# Values estimated by a neural network

With ML-r²SCAN+U+rVV10 shifted to the HSE06 gap, we obtain for C10H18MnN4O10 in C2/m a 589 nm refractive index of 1.67.